Properties predicted by machine learning for materials that may not exist (not calculations).

Y₂O₂Se in No. 164 was studied in ML-r2SCAN meta-GGA, where its static dielectric constant equals 13.0. PbMoO4 in I41/amd was studied in ML-PBEsol+U, where its static dielectric constant equals 26.4. AgGaGeS4 in I-4 was studied in ML-r2SCAN meta-GGA, where its static dielectric constant equals 8.7. Within ML-r²SCANh, PrO(NO3) in I41md is found to have a static dielectric constant of 8.4. Within ML-r2SCAN meta-GGA, V₂CdO₄ in No. 88 is found to have a static dielectric constant of 13.6. CaGeF₆ in No. 225 was studied in ML-PBEsol+U, where its static dielectric constant equals 4.67. SiSb in No. 36 was studied in ML-r²SCAN and r²SCAN+rVV10, where its static dielectric constant equals 11.9. Within ML-r²SCAN+U and HSE06, Ba(GaO)2(AsO4)2 in P42212 is found to have a static dielectric constant of 7.7. Sr₄CoRuO₈ in No. 65 was studied in ML-r2SCAN meta-GGA, where its static dielectric constant equals 20.5. Within ML-r²SCAN+U, with HSE06's ε∞, NpWO₆ in No. 7 is found to have a static dielectric constant of 26.0. Within ML-r²SCANh, LiYVO4 in Pnma is found to have a static dielectric constant of 14.1. Sr2SnTe4 in Ama2 was studied in ML-r²SCAN and r²SCAN+rVV10, where its static dielectric constant equals 12.6. La₂HgThO₆ in No. 166 was studied in ML-r2SCAN meta-GGA, where its static dielectric constant equals 15.3. NiCr₂O₄ in No. 12 was studied in ML-r²SCAN and PBEsol+U, where its static dielectric constant equals 11.2. Within ML-r2SCAN meta-GGA, Li₇Rh₃S₆O₂₆ in No. 6 is found to have a static dielectric constant of 7.0. NaBeP in P4/nmm was studied in ML-r2SCAN meta-GGA, where its static dielectric constant equals 11.9. Zn₂InCr₃S₈ in No. 166 was studied in ML-r²SCAN and HSE06, where its static dielectric constant equals 10.8. K₂PdTe₂ in No. 71 was studied in ML-r²SCAN and r²SCAN+rVV10, where its static dielectric constant equals 10.0. Within ML-PBEsol+U, MgNb₂O₆ in No. 136 is found to have a static dielectric constant of 56.9. Within ML-r²SCAN and r²SCAN+rVV10, BaFBr in P4/nmm is found to have a static dielectric constant of 8.0. Within ML-r2SCAN meta-GGA, LiVO₃ in No. 148 is found to have a static dielectric constant of 24.2. Within ML-r2SCAN meta-GGA, Lu₃ONSe₂ in No. 1 is found to have a static dielectric constant of 15.7. Within ML-r²SCAN+rVV10, Rb₂Hg₃I₈ in No. 8 is found to have a static dielectric constant of 9.6. Y₇Bi₃Br₅Cl₅O₁₀ in No. 6 was studied in ML-r2SCAN meta-GGA, where its static dielectric constant equals 15.1. ordered Mg₀.₂₅Cd₀.₇₅O in No. 31 was studied in ML-r2SCAN meta-GGA, where its static dielectric constant equals 9.3. Within ML-PBE0, monoclinic Sm₂O₃ is found to have a static dielectric constant of 22.3. ZnCl2 in I-43m was studied in ML-PBE0, where its static dielectric constant equals 4.76. Within ML-r²SCAN and r²SCAN+rVV10, LaY2AgSb2S6 in P-1 is found to have a static dielectric constant of 20.7. SrSi₄O₉ in No. 150 was studied in ML-r2SCAN meta-GGA, where its static dielectric constant equals 8.9. Within ML-B3LYP, Mg₂SiS₄ in No. 82 is found to have a static dielectric constant of 6.9. Within ML-r²SCAN and HSE06, Na₂Pb₃HfS₆ in No. 6 is found to have a static dielectric constant of 46.3. Within ML-r²SCAN and r²SCAN+rVV10, Al2Te3 in Imm2 is found to have a static dielectric constant of 9.5.